Surrogate-model predictions

## tetragonal MoSi$_2$(101) on fcc Ag(110)
ML-r2SCAN+rVV10 results
ideal work of separation (W$_{sep}$): 2.5 J/m2

## film of Nb(110) on KTaO$_3$(110)
ML-r2SCAN+rVV10 results
remark: this method failed a lab check: a work of adhesion's change between two substrates
separation work: 1.8 J/m2

## tetragonal HfH$_2$(101) on tetragonal Ag$_2$BaGeS$_4$(100)
ML-r2SCAN+rVV10 results
remark: this method failed a lab check: work of separation
ideal work of separation (W$_{sep}$): 0.88 J/m2

## orthorhombic YGe$_3$(010) on Cu3Au-type PaIr$_3$(100)
ML-r2SCAN+rVV10 results
ideal work of separation (W$_{sep}$): 5.17 J/m2

## fcc Rh(111) on cubic ScAuSn(100)
ML-r2SCAN+rVV10 results
remark: this method failed a lab check: work of separation
ideal work of separation (W$_{sep}$): 3.61 J/m2

## A15 Nb$_3$Te(100) on trigonal Ta$_2$C(0001)
ML-r2SCAN+rVV10 results
ideal work of separation (W$_{sep}$): 3.99 J/m2

## film of Re(0001) on GaN(11−20)
ML-r2SCAN+rVV10 results
remark: this method failed its lab check
separation work: 2.54 J/m2

## R-3m Sb(0001) on Fm-3m AgCl(100)
ML-r2SCAN+rVV10 results
remark: this method failed a lab check: work of separation
ideal work of separation (W$_{sep}$): 0.56 J/m2